According to ML-r²SCAN+rVV10 with HSE06 band edges, monolayer arsenene on Pb(111) (remark: this method failed a lab check) has an electron barrier of 0.59 eV.

According to ML-r²SCAN+rVV10 with HSE06 band edges, BiOI monolayer on a TaS₂ electrode (remark: this method failed a lab check) has an electron barrier of 1.22 eV.

According to ML-r²SCAN+rVV10 with HSE06 band edges, WSSe monolayer (Se side down) on a Rh(100) electrode (remark: this method failed a lab check) has an electron barrier of 1.11 eV.

According to ML-r²SCAN+rVV10 with HSE06 band edges, h-BN monolayer on a MoSi₂(110) electrode (remark: this method failed a lab check) has an electron barrier of 2.61 eV.

According to ML-r²SCAN+rVV10 with HSE06 band edges, MoSSe monolayer (S side down) on a TiN(100) electrode (remark: this method failed a lab check) has an electron barrier of 0.14 eV.

According to ML-r²SCAN+rVV10 with HSE06 band edges, MoSi₂N₄ monolayer on a Cu(110) electrode (remark: this method failed a lab check) has an electron barrier of 0.00 eV.

At the ML-r²SCAN+rVV10 with HSE06 band edges level, BiOBr monolayer on an IrTe₂ electrode (remark: this method failed a lab check) shows an electron barrier of 0.17 eV.

According to ML-r²SCAN+rVV10 with HSE06 band edges, MoSi₂N₄ monolayer on a Ni(100) electrode (remark: this method failed a lab check) has an electron barrier of 0.01 eV.

According to ML-r²SCAN+rVV10 with HSE06 band edges, WSe₂ monolayer on a TaSe₂ electrode (remark: this method failed a lab check) has an electron barrier of 1.82 eV.

At the ML-r²SCAN+rVV10 with HSE06 band edges level, monolayer ZrS3 on TaN(110) (remark: this method failed a lab check) shows an electron barrier of -0.07 eV.

According to ML-r²SCAN+rVV10 with HSE06 band edges, SnS monolayer on a PdBi₂ electrode (remark: this method failed a lab check) has an electron barrier of 0.79 eV.

According to ML-r²SCAN+rVV10 with HSE06 band edges, MoS₂ monolayer on an In(101) electrode (remark: this method failed a lab check) has an electron barrier of 0.24 eV.

According to ML-r²SCAN+rVV10 with HSE06 band edges, MoSe₂ monolayer on a Cu(111) electrode (remark: this method failed a lab check) has an electron barrier of 0.60 eV.

According to ML-r²SCAN+rVV10 with HSE06 band edges, GaSe monolayer on an AuIn₂(111) electrode (remark: this method failed a lab check) has an electron barrier of 0.77 eV.

According to ML-r²SCAN+rVV10 with HSE06 band edges, TiS₃ monolayer on an Au(110) electrode (remark: this method failed a lab check) has an electron barrier of 0.22 eV.

At the ML-r²SCAN+rVV10 with HSE06 band edges level, MoSSe monolayer (Se side down) on a TiTe₂ electrode (remark: this method failed a lab check) shows an electron barrier of 1.32 eV.